# Properties predicted by machine learning for materials that may not exist (not simulated directly)

Au (111)/Nb₂O₅ (111) (B-type pentoxide type); ML-r2SCAN+rVV10 with HSE06 band edges; electron barrier height 0.96 eV
CCaN₂ in I-42d, No. 122, V_C× defect, μ_C at the C-rich limit; ML-r²SCAN; E_f 3.19 eV
amorphous Zn47Ge33Mg13Se7 oxide; ML-r²SCAN (remark: a learned potential made the glass); DC dielectric constant 10.6
GeSn (Sn content 3.125%)/InAlP (In content 50%) grown on GaAs(001); ML-HSE06 + SOC (remark: this method failed a lab check); conduction-band offset (second layer minus the first layer) 0.14 eV
Hf₅Si₃ (10-10)/cubic GeTe (110) interface; ML-r2SCAN+rVV10 (remark: this method failed a lab check); separation work 2.73 J/m²
film of KErTe₂ (10-14) on BaS (100); ML-r2SCAN+rVV10 with HSE06 band edges (remark: 4f levels left out); valence-band offset (film minus the substrate) 1.46 eV
Ho2(C2O4)(InVO3)2·4H2O in P-1; ML-r²SCAN; me* 10.5 m0
a-Ta₀.₄₂Si₀.₃₈Al₀.₂O₂.₁₁; an ML model of a learned potential; density (d) 4.33 g/cm3
PtTe/1L PtSe₂ junction; ML-r2SCAN+rVV10; unrelaxed separation energy per unit area 0.35 J/m²
Hg₂NpO₄ in P-1, No. 2; ML-HSE; high-frequency dielectric constant 5.34
NZr in C2, No. 5; ML-r²SCAN; bulk modulus K 251 GPa
BiO₃Y in R-3, No. 148, 300 K; ML-r²SCAN; monoisotopic lattice thermal conductivity 3.7 W/(m·K)